Calculated results with some random noise added

Task: estimate the approximate HSE06 result for Zn occupying one Ga site and the Te-on-As substitution on neighbouring sites in In0.5Ga0.5As, with In and Ga in alternate (001) planes (the real alloy is mostly random).
Answer: binding energy (positive if they attract) (Te_As(+1) + Zn_Ga(-1) → Te_As–Zn_Ga(0)) 0.3 eV

Q: What does approximate HSE06 give for As on Si's site next to Ti on Si's site in 4H-SiC?
A: The neutral binding energy is 1.21 eV.